Machine-learning estimates, not calculations

We ran ML-predicted r2SCAN+rVV10 on Pm-3m HoTl(100) on Fm-3m PtIn2(110) and found that its W_sep is 2.57 J/m².
We ran ML-predicted r2SCAN+rVV10 on I4/mmm Gd2BiO2(101) on Fddd TiSi2(111) and found that its W_sep is 1.2 J/m².
When YZn(100) (Pm-3m) covered by lead(111) (Fm-3m) is calculated with ML-predicted r2SCAN+rVV10, the W_sep is 2.03 J/m².
We ran ML-predicted r2SCAN+rVV10 on Sr3P4(010) (Fdd2) covered by Pd4Se(110) (P-421c) (remark: this method failed a lab check: work of separation) and found that its W_sep is 2.52 J/m².
When niobium arsenide (101) (I41md) covered by tin(100) (I41/amd) is calculated with ML-predicted r2SCAN+rVV10, the W_sep is 1.79 J/m².
When Cu2SiSe3(010) (Cc) covered by aluminum phosphide (110) (F-43m) is calculated with ML-predicted r2SCAN+rVV10, the W_sep is 1.78 J/m².
When Ti3B4(001) (Immm) covered by zinc(10-10) (P63/mmc) is calculated with ML-predicted r2SCAN+rVV10, the W_sep is 2.82 J/m².
When P-62m CaAgP(10-10) on P63/mmc GaS(0001) is calculated with ML-predicted r2SCAN+rVV10, the W_sep is 0.47 J/m².
We ran ML-predicted r2SCAN+rVV10 on R-3c Ni3C(01-12) on Pnma YAlO3(110) (remark: this method failed a lab check: work of separation) and found that its W_sep is 1.76 J/m².
When gallium nitride (100) (F-43m) covered by CuAu3(100) (Pm-3m) is calculated with ML-predicted r2SCAN+rVV10 (remark: this method failed a lab check: work of separation), the W_sep is 3.11 J/m².
We ran ML-predicted r2SCAN+rVV10 on ZrPtGe(100) (Pnma) covered by NbPd3(101) (I4/mmm) and found that its W_sep is 4.15 J/m².
We ran ML-predicted r2SCAN+rVV10 on PbTi3O7(001) (P21/m) covered by KLaO2(0001) (R-3m) and found that its W_sep is 0.6 J/m².